# Estimates from a network trained on simulations for known or invented materials (not calculations)

Task: estimate the ML-HSE06 result for Be₂MoN₄W in Pmn2₁.
Answer: optical dielectric constant 10.3

Task: estimate the ML-r²SCAN result for ErIr₂Os₂Zr₃ in C2/m.
Answer: heat of formation -0.74 eV per atom

Q: What does ML-r2SCAN+rVV10 give for C₂₄H₁₆N₈O₁₂ in P1̄?
A: The bulk elastic modulus is 15.6 GPa.

Q: What does ML-r²SCAN give for AlGeRuO6 in P42nm?
A: The heat of formation is -1.92 eV per atom.

Q: What does ML-r²SCAN give for V solute in W at 650 K?
A: The Gibbs energy of GB segregation is -0.17 eV.

Q: What does an ML model of a calculation of effective masses (r2SCAN on HSE06's structure, without spin-orbit coupling) give for GaGeNNa₂O₃ in Pmn2₁?
A: The avg. m_h* is 4.1 mₑ.

Q: What does ML-r²SCAN give for the BBeN₄PZn (110) surface in P2₁/c?
A: The surface energy is 1.32 J m⁻².

Task: estimate the ML-r²SCAN result for the (101) surface of CaSeO4 in Pnma (from the bulk band edges).
Answer: valence band maximum below the vacuum level 7.15 eV

Task: estimate the ML-r²SCAN result for an Y₃Hf electrode on amorphous ZrO₂ (remark: a learned potential made the glass).
Answer: unrelaxed W_sep 4.64 J m⁻²

Q: What does ML-r2SCAN with HSE06's shift give for amorphous lanthanum-gallium-arsenic-selenium (26 at.% La, 15 at.% Ga, 33 at.% As and 26 at.% Se) (remark: a learned potential made the glass; this method failed a lab check)?
A: The estimated optical gap E_opt from Tauc extrapolation is 1.72 eV.

Q: What does an ML model of a dielectric-dependent hybrid+SOC give for the YₓBi₁₋ₓInO₃ (x = 0.5)/NaNbO₃ interface, (001) orientation, at the in-plane lattice constant of SrTiO₃ (remark: this method failed a lab check)?
A: The conduction-band edge of NaNbO₃ above that of Y₀.₅Bi₀.₅InO₃ is -1.70 eV.

Task: estimate the ML-r²SCAN result for an Os₃Al electrode on amorphous ZrO₂ (remark: a learned potential made the glass; this method failed a lab check).
Answer: effective gate work function φ_m,eff 4.19 eV

Q: What does ML-r2SCAN with hybrid band edges give for amorphous La₀.₈Ga₀.₂O₁.₅ on top of monolayer WSe₂ (remark: a learned potential made the glass; this method failed a lab check)?
A: The conduction-band offset ΔE_c (La₀.₈Ga₀.₂O₁.₅ relative to WSe₂) is 2.84 eV.

Q: What does ML-HSE06 give for InLaPb in P3m1?
A: The estimated electronic band gap is 0.00 eV.

Task: estimate the ML-r²SCAN result for a neutral Rh-site vacancy (V_Rh) in LaRh₂Si₂ in I4/mmm (Rh-rich).
Answer: formation energy 2.71 eV

Task: estimate the ML-HSE06 result for Sc₄C₂SbHF in P6₃mc.
Answer: estimated electronic band gap 0.00 eV

Task: estimate the ML-r2SCAN+rVV10 result for the BaLu₂Te₄ (100) surface in Pnma.
Answer: valence band maximum below the vacuum level 4.35 eV

Q: What does ML-HSE06 give for ZnV4O11 in Cm?
A: The optical dielectric constant is 4.80.

Q: What does ML-HSE06 give for the (001) surface of RuV2O5 in P1 (from the bulk band edges)?
A: The valence band maximum below the vacuum level is 5.38 eV.

Task: estimate the ML-r2SCAN+rVV10 with HSE06 band edges result for a Lu-site vacancy (V_Lu) in LuS₂ in P1̄ (remark: further charges may be stable).
Answer: acceptor ionization energy (0/-) 0.74 eV

Task: estimate the ML-r²SCAN result for ZnBeSc(PO4)F4 in I-4m2.
Answer: effective mass of holes 3.18 mₑ

Q: What does ML-r²SCAN give for V solute in Rh at 600 K?
A: The Gibbs energy of GB segregation is -0.13 eV.

Q: What does ML-r2SCAN+rVV10 give for a dilute Ni solute in Sb in P63/mmc?
A: The solution energy relative to the elemental solute is 0.99 eV.

Task: estimate the ML-r2SCAN+U result for CoO₆SSr₂ in Pbca.
Answer: effective mass of holes 7.7 mₑ